# ML estimates (not first-principles results)

Formula	Space group	Case	Method	Remark	Result
SnGaBaH	P3m1	-	ML-r2SCAN	-	mean electron effective mass 0.12 m_e
In$_2$CaO$_4$	Fd$\bar{3}$m	Al dopant on an In site (AlIn)	ML-r2SCAN with HSE06 band edges	further charges may be stable	transition level above valence band (0/-1) 4.3 eV
amorphous Sn$_4$Te$_{96}$	-	-	ML-r2SCAN	a learned potential made the glass	static dielectric constant 42
Na$_2$CsP	Pmmn	-	ML-r2SCAN	-	electronic permittivity by r2SCAN 6.0
Cmc21 BaMgF4(010) on P-43m Cu3TaS4(110)	-	-	ML-r2SCAN+rVV10 with HSE06 band edges	-	valence offset (film less substrate) -4.9 eV
barium zinc fluoride (010) (Cmc2$_1$) deposited on Pb$_2$ZrSnO$_6$(110) (I4mm) [perovskite (100)]	-	-	ML-r2SCAN+rVV10 with HSE06 band edges	-	valence offset (film less substrate) -3.2 eV
Bi$_3$S$_4$Cl	R3m	-	ML-r2SCAN	without LO-TO splitting	highest zone-center phonon frequency 284 cm-1
C$_3$H$_{12}$NNaO$_8$P$_2$	P$\bar{1}$	F dopant on an O site (FO)	ML-r2SCAN+rVV10 with HSE06 band edges	further charges may be stable	transition level above valence band (+1/0) 4.3 eV